ML estimates for materials that may not exist.

ML-r²SCAN+rVV10 run on film of I4/mmm In (101) on Pm-3m Mn4N (100) (remark: this method failed a lab check) finished: work of separation = 2.12 J/m²
ML-r2SCAN run on Au2PtLa2Si (Cmcm), neutral Au vacancy, Au-rich finished: defect formation energy = 1.45 eV
ML-r2SCAN run on Bi3Ni/amorphous Al2O3 interface (remark: a learned potential made the glass; this method failed a lab check) finished: effective work function = 4.34 eV
ML-HSE06 run on Ce2NCl3 (Ibam) finished: electronic permittivity = 3.98
ML-r²SCAN+rVV10 with HSE06 band edges run on P4/mmm TiAl(110) on Immm Sr2PdO3(001) (remark: this method failed a lab check) finished: electron barrier = 0.48 eV
ML-r2SCAN run on CsNdTa2O7 (Cmcm), (100) surface (remark: 4f levels left out) finished: ionization energy = 4.01 eV
ML-r2SCAN run on NiAl on AlAs(001) finished: interface energy = 1.41 J/m²
ML-r²SCAN+rVV10 run on film of Co (0001) on LaScO3 (100) (remark: this method failed a lab check) finished: work of separation = 1.52 J/m²
ML-r2SCAN run on largely disordered Zr3V/amorphous HfO2 interface (remark: a learned potential made the glass; this method failed a lab check) finished: effective work function = 3.57 eV
ML-r²SCAN+rVV10 with HSE06 band edges run on Al2SnS4 (P43212), Sn vacancy, in the growth that favours it most (remark: further charges may be stable) finished: formation energy with Fermi level in mid gap = 0.29 eV
ML-r2SCAN run on Ti2V3Ru (P422) finished: plasma frequency = 2.72 eV
ML-r²SCAN+rVV10 with HSE06 band edges run on yttrium(III) telluride (C2/m), Sn-on-Y substitution, in the growth that favours it most (remark: further charges may be stable) finished: formation energy with Fermi level in mid gap = 0.72 eV
ML-r²SCAN+rVV10 run on Hf0.55Ta0.3Nb0.15O2.23 glass (remark: a learned potential made the glass) finished: formation energy = -3.37 eV/atom
ML-r2SCAN run on Ag2BiS3 (P-1) finished: estimated band gap = 0.00 eV
ML-r2SCAN run on NaAl4Ge3BO14(010) surface (P-1) finished: surface energy = 0.96 J/m2
ML-r2SCAN run on YBa (Cmme) finished: energy of formation = 0.10 eV/atom